orthorhombic SrKPS4 [Pnma, #62] | ML-r2SCAN + spin-orbit coupling | valence-band spin-splitting coefficient α: 0.000 eV Å
Mn7Cr6Ir3Pd18W6 [P-3m1] | ML-r²SCAN | maximum integrated spin magnetization within an atomic sphere: 3.9 μ_B
monoclinic PtHfO4 [P2/c, #13] | ML-r²SCAN | vibrational contribution to the free energy at 1000 K: -202 meV/atom
rhombohedral Cu7Ni2La3 [R-3m, #166] | ML-r²SCAN | imaginary dielectric function ε2 (interband only) at 1 eV: 46